Approximate values from a learned model for real and hypothetical materials:

With ML-r2SCAN with hybrid band edges, we obtain for the Si3Ge–a-Hf0.5Ge0.5O1.71N0.19 interface (remark: a learned potential made the glass; this method failed a lab check) an electron barrier of 1.23 eV.
Calculations on amorphous La0.5Y0.5O1.09N0.27 on monolayer WS2 with ML-r2SCAN with hybrid band edges (remark: a learned potential made the glass; this method failed a lab check) yield an electron barrier of 2.55 eV.
Calculations on amorphous Si0.6Ba0.4O1.6 on 4H-SiC with ML-r2SCAN with hybrid band edges (remark: a learned potential made the glass; this method failed a lab check) yield an electron barrier of 1.75 eV.
With ML-r2SCAN with hybrid band edges, we obtain for the 1L MoS2–a-Hf0.6Ga0.4O1.8 interface (remark: a learned potential made the glass; this method failed a lab check) an electron barrier of 1.72 eV.
With ML-r2SCAN with hybrid band edges, we obtain for amorphous Si0.9Ba0.1O1.9 on 4H-SiC (remark: a learned potential made the glass; this method failed a lab check) an electron barrier of 2.67 eV.
Calculations on the 1L WSe2–a-Si0.9Sc0.1O1.95 interface with ML-r2SCAN with hybrid band edges (remark: a learned potential made the glass; this method failed a lab check) yield an electron barrier of 2.28 eV.
Calculations on the GaN–a-Hf0.7Ho0.3O1.59N0.18 interface with ML-r2SCAN with hybrid band edges (remark: a learned potential made the glass; this method failed a lab check; 4f levels left out) yield an electron barrier of 1.57 eV.
Calculations on amorphous Pr0.6Zn0.4O1.3 on InAs with ML-r2SCAN with hybrid band edges (remark: a learned potential made the glass; this method failed a lab check; 4f levels left out) yield an electron barrier of 2.52 eV.